Surrogate-model predictions

sapphire (Al2O3), lanthanum incorporated on the aluminum sublattice complexed with phosphorus incorporated on the oxygen sublattice | estimated HSE06 hybrid DFT | binding energy (positive if they attract) (between neutral defects): 0.5 eV
beta-Si3N4 (space group P6_3/m), lithium incorporated on the silicon sublattice complexed with an interstitial chromium atom | ML-HSE06 hybrid DFT | binding energy (positive if they attract) (between neutral defects): 6.64 eV
4H-SiC (space group P63mc), As on Si's site next to Zn on Si's site | estimated HSE06 hybrid DFT | binding energy (positive if they attract) (between neutral defects): 3.24 eV
monoclinic ZrO2 (space group P2_1/c), aluminum incorporated on the zirconium sublattice complexed with an interstitial carbon atom | ML-estimated HSE06 hybrid DFT (remark: shallow levels aren't counted) | transition level above valence band (-1/-3): 4.05 eV
wurtzite AlN, silicon incorporated on the aluminum sublattice complexed with an interstitial vanadium atom | ML-predicted HSE06 hybrid DFT | binding energy (positive if they attract) (Fermi level at mid-gap): -0.39 eV
zinc-blende CdTe, nitrogen interstitial migration, net charge 0 | estimated r2SCAN meta-GGA | migration barrier: 0.84 eV
zinc-blende Si0.5Ge0.5 (space group F-43m), iodine incorporated on the germanium sublattice complexed with an interstitial lithium atom, alloy in an ordered configuration | estimated HSE06 hybrid DFT | binding energy (positive if they attract) (I_Ge(-1) + Li_i(+1) + e⁻ → I_Ge–Li_i(-1)): 0.84 eV
polar orthorhombic HfO2, migration of the N_O–V_O pair, singly negative | estimated HSE06 hybrid DFT | migration barrier: 2.9 eV
β-Ga2O3, titanium incorporated on the gallium sublattice complexed with an interstitial iron atom | estimated HSE06 hybrid DFT | binding energy (positive if they attract) (between neutral defects): 0.03 eV
rutile GeO2, arsenic incorporated on the germanium sublattice complexed with selenium incorporated on the oxygen sublattice | surrogate HSE06 hybrid DFT | binding energy (positive if they attract) (Fermi level at the valence band's top): -1.03 eV
ZnTe (space group F-43m), F migration by the vacancy mechanism, zinc-blende, on Te's site, paired with a vacancy of Te, charge +1 | ML-estimated r2SCAN meta-GGA | migration barrier: 1.96 eV
diamond-cubic Ge (space group Fd-3m), substitutional carbon dopant complexed with a substitutional platinum dopant | surrogate HSE06 hybrid DFT (remark: shallow levels aren't counted) | transition level above valence band (0/-1): 0.49 eV
c-Si, interstitial chlorine atom complexed with an interstitial iron atom | ML-predicted HSE06 hybrid DFT | binding energy (positive if they attract) (Cl_i(+1) + Fe_i(+1) → Cl_i–Fe_i(+2)): 0.01 eV
2H-MoS2 (space group P6_3/mmc), calcium incorporated on the molybdenum sublattice complexed with calcium incorporated on the molybdenum sublattice | ML-HSE06 hybrid DFT (remark: shallow levels aren't counted) | transition level above valence band (0/-1): 0.5 eV
monoclinic ordered Hf0.5Zr0.5O2 (space group Pc), aluminum incorporated on the hafnium sublattice complexed with an interstitial cobalt atom, alloy in an ordered configuration | ML-predicted HSE06 hybrid DFT (remark: shallow levels aren't counted) | transition level below conduction band (+3/+2): 4.51 eV
wurtzite GaN, selenium incorporated on the nitrogen sublattice complexed with an interstitial lithium atom | estimated HSE06 hybrid DFT | binding energy (positive if they attract) (Se_N(+1) + Li_i(+1) → Se_N–Li_i(+2)): -0.35 eV
low quartz (SiO2), fluorine incorporated on the oxygen sublattice complexed with an interstitial lithium atom | ML-HSE06 hybrid DFT | binding energy (positive if they attract) (Fermi level at mid-gap): -0.82 eV
wurtzite BeO (space group P63mc), Hf on Be's site next to a vacancy of O | ML-predicted HSE06 hybrid DFT | binding energy (positive if they attract) (Fermi level at the conduction band's bottom): 3.65 eV
zinc-blende GaP, niobium incorporated on the gallium sublattice complexed with oxygen incorporated on the phosphorus sublattice | ML-HSE06 hybrid DFT | binding energy (positive if they attract) (Nb_Ga(0) + O_P(+1) → Nb_Ga–O_P(+1)): 0.9 eV
2H-WSe2 (space group P6_3/mmc), titanium incorporated on the tungsten sublattice complexed with a missing tungsten atom | ML-HSE06 hybrid DFT | binding energy (positive if they attract) (between neutral defects): 0.89 eV
rhombohedral perovskite AlLaO3, silicon incorporated on the lanthanum sublattice complexed with strontium incorporated on the lanthanum sublattice | ML-predicted HSE06 hybrid DFT (remark: shallow levels aren't counted) | transition level above valence band (+1/0): 0.4 eV
BN (space group F-43m), Sr on B's site next to interstitial Cr | ML-predicted HSE06 hybrid DFT | binding energy (positive if they attract) (Sr_B(-1) + Cr_i(+2) → Sr_B–Cr_i(+1)): 2.79 eV
zinc-blende BAs, manganese interstitial migration, singly positive | ML-HSE06 hybrid DFT | migration barrier: 1.85 eV